Predictions of a model fitted to DFT for materials that may not exist (not first-principles results):

Calculations on HfPd [#129] with ML-r²SCAN, quasi-harmonic to first order yield a mean linear thermal expansion coefficient at 300 K from r2SCAN of 8.8 ppm/K.
Calculations on Ba2RaGe3F12 [#156] with ML-DFT-r2SCAN yield a bulk elastic modulus of 32.5 GPa.
Calculations on a (20-1)-oriented surface of PtGaGeSe6 [#8] with ML-DFT-r2SCAN yield an E_surf of 0.12 J m⁻².
With ML-DFT-HSE06, we obtain for an aluminum-on-silver antisite in AgAlTeSe [#9] (remark: further charges may be stable) a (+1/0) CTL above the VBM of 1.46 eV.
With ML-DFT-r2SCAN, we obtain for La2Ni2Al3 [#12] a bulk elastic modulus of 80 GPa.
With ML-DFT-HSE06, we obtain for CsLiRe2O8 [#164] an estimated energy band gap of 5.88 eV.
Calculations on a nitrogen-on-selenium substitution in zirconium triselenide (ZrSe3) [#11] with ML-DFT-HSE06 (remark: further charges may be stable) yield a (0/-1) CTL above the VBM of 0.47 eV.
Calculations on a-W54Y46 (at.%) with ML-DFT-r2SCAN (remark: a learned potential made the glass) yield a volumetric mass density of 9.99 g/cm3.